Surrogate-model predictions

crystal, space group, case, functional, remark, result
zircon-type HfO4Si, I4_1/amd, "migration of the Cl interstitial, +3 charge state", estimated DFT-HSE06, -, migration barrier 0.95 eV
HfO2, Pca2_1, K–F complex (K_i–F_O), ML-DFT-HSE06, -, pairing energy for (F_O-K_i)[2+] formed from F_O[1+] + K_i[1+] (positive if bound) -0.08 eV
HfO4Zr, Pc, "Na–F complex (NaHf–FO), an ordered alloy", estimated DFT-HSE06, shallow levels aren't counted, transition level ε(2+/1+) measured from the VBM 0.5 eV
cubic O3Y2, Ia-3, Be–Zn complex (Be_i–Zn_Y), ML-DFT-HSE06, shallow levels aren't counted, transition level ε(1+/1-) measured from the VBM 4.45 eV
periclase (MgO), -, H–Sc complex (H_i–Sc_Mg), ML-estimated DFT-HSE06, -, pairing energy for EF = Ev + Eg/2 (positive if bound) -0.45 eV
wurtzite BeO, P6_3mc, "migration of the Ta interstitial, +5 charge state", ML-DFT-HSE06, -, migration barrier 3.15 eV
zincblende AsGa, -, P–Ca complex (PGa–CaGa), ML-DFT-HSE06, -, pairing energy for EF = Ev + Eg/2 (positive if bound) 0.8 eV
rutile GeO2, P4_2/mnm, F–Al complex (F_i–Al_Ge), ML-predicted DFT-HSE06, shallow levels aren't counted, transition level ε(1-/2-) measured from the VBM 1.7 eV
α-Al2O3, R-3c, Be–Be complex (BeAl–BeAl), ML-estimated DFT-HSE06, shallow levels aren't counted, transition level ε(1-/2-) measured from the VBM 2.05 eV
GaInO4Zn, P2/m, "Mg–La complex (MgGa–LaGa), an ordered alloy", ML-DFT-HSE06, -, pairing energy for neutral defects (positive if bound) 0.43 eV
3C-CSi, F-43m, "migration of the Ti interstitial, +3 charge state", surrogate DFT-r2SCAN, -, migration barrier 2.7 eV
wurtzite AlN, P63mc, As on N's site next to interstitial N, ML-DFT-HSE06, shallow levels aren't counted, transition level ε(1+/0) measured from the VBM 2.39 eV
wurtzite GaN, P63mc, vacancy of Ga next to interstitial Be, ML-predicted DFT-HSE06, -, pairing energy for (Va_Ga-Be_i)[1+] formed from Va_Ga[1-] + Be_i[2+] (positive if bound) 3.5 eV
monoclinic O2Zr, P2_1/c, Si–In complex (SiZr–InZr), ML-predicted DFT-HSE06, -, pairing energy for (In_Zr-Si_Zr)[0] formed from In_Zr[1-] + Si_Zr[1+] (positive if bound) 0.6 eV
alpha-quartz O2Si, -, Li–Li complex (Li_i–Li_i), ML-estimated DFT-HSE06, shallow levels aren't counted, transition level ε(2+/0) measured from the VBM 4.97 eV
rutile O2Sn, -, Ge–Al complex (GeSn–AlSn), ML-predicted DFT-HSE06, -, pairing energy for neutral defects (positive if bound) 0.18 eV